# Learned estimates of DFT results for materials that may not exist (not calculations)

Y2ZrN3 in I4/mmm, tetragonal | ML-DFT-r2SCAN | energy of formation -1.93 eV per atom
Rb3AsTeS3 in Pnma, orthorhombic | ML-DFT-r2SCAN | energy of formation -0.97 eV per atom
Ta19N20 in I4/m | ML-DFT-r2SCAN | energy of formation -1.19 eV per atom
bismuth tungstate in C2/m, monoclinic | ML-r2SCAN+U+rVV10 | energy of formation -1.81 eV per atom